ML estimates for possibly hypothetical materials (not simulated directly).

Crystal & Space group & Case & Functional & Remark & Result \\
\hline
BrCa4HN2 & R-3m & - & ML-rev-vdW-DF2 & - & predicted bandgap 2.28 eV \\
YCoMnO5 & P1 & - & ML-r2SCAN+U & - & hole effective mass 4.4 m_0 \\
Sc4TaN3 & P63/mmc & (11-23) surface & ML-r2SCAN & - & electron work function 3.14 eV \\
AgC4Sc6 & Cmcm & - & ML-r2SCAN & - & predicted bandgap 0.00 eV \\
glassy SiYSrON (21.8 at.% Si, 15 at.% Y, 2.8 at.% Sr, 43.5 at.% O and 16.9 at.% N) & - & - & an ML model of a learned potential & - & mass density (ρ) 3.87 g/cm³ \\
Li8P2S & Immm & - & ML-r2SCAN+rVV10 & - & electron band mass 0.43 m_0 \\
glassy SiMgBON (22.5 at.% Si, 16.6 at.% Mg, 3.4 at.% B, 39.1 at.% O and 18.4 at.% N) & - & - & ML-r2SCAN+rVV10 & a learned potential made the glass & mass density (ρ) 2.77 g/cm³ \\
CaO3Zr & Pnma & nitrogen on the oxygen site, in the growth regime where the defect forms most readily & ML-r2SCAN with HSE06 band edges & further charges may be stable & defect formation energy at mid-gap 1.57 eV \\
MgTe(10-10) (P6_3mc) contacted by Co2Si(101) (Pnma) & - & - & ML-r2SCAN+rVV10 with HSE06 band edges & this method failed a lab check & n-type Schottky barrier height 1.57 eV \\
TiN(001) on YB6(111) (calcium hexaboride structure) & - & - & ML-r2SCAN+rVV10 & this method failed a lab check & separation work 1.31 J m⁻² \\
Co3Fe4Mg & R-3m & - & ML-r2SCAN & - & predicted bandgap 0.00 eV \\
Mn3Se8Ti3 & R-3m & (10-11) surface plane & ML-r2SCAN & - & γ_surf 0.51 J m⁻² \\
CrW on a-Al2O3 & - & - & ML-r2SCAN & a learned potential made the glass; this method failed a lab check & eWF 4.07 eV \\
TiGe2/AlGaN2(10-10) interface & - & - & ML-r2SCAN with HSE06 band edges & this method failed a lab check & n-type Schottky barrier height 1.33 eV \\
Sr2TiOF6 & Cc & F vacancy & ML-HSE06 & further charges may be stable & (1+/0) level relative to the valence band maximum 4.54 eV \\
monolayer MoSSe (Se side down) on NbSe2 & - & - & ML-r2SCAN+rVV10 & - & unrelaxed work of separation W_sep 0.32 J m⁻² \\
LaRhCd3 & Pnma & (101) surface & ML-r2SCAN & - & γ_surf 0.89 J m⁻² \\
YInO3/LaGa0.5Sc0.5O3, strained to YScO3 (001) & - & - & an ML model of a dielectric-dependent hybrid + SOC & this method failed a lab check & hole barrier from YInO3 into LaGa0.5Sc0.5O3 0.27 eV \\
H2O4RhTl & C2/c & - & ML-r2SCAN+rVV10 & - & hole effective mass 2.78 m_0 \\
monolayer α-In2Se3 (tetrahedral In down) on Cd(10-10) & - & - & ML-r2SCAN+rVV10 & - & unrelaxed work of separation W_sep 0.32 J m⁻² \\
ZnPa2O6 & P21 & - & ML-r2SCAN & - & predicted bandgap 3.02 eV \\
4H SiC(0001)B contacted by Zr2Si(211) (I4/mcm), coincidence cell 3 & - & - & ML-r2SCAN+rVV10 with HSE06 band edges & this method failed a lab check & n-type Schottky barrier height 1.24 eV \\
a-B0.8Si0.2O1.6 deposited on 4H-SiC & - & - & ML-r2SCAN with hybrid band edges & a learned potential made the glass; this method failed a lab check & CBO (barrier for electrons) 3.73 eV \\
AsCoCsO4 & C2/c & - & ML-r2SCAN+U & - & electron band mass 0.54 m_0 \\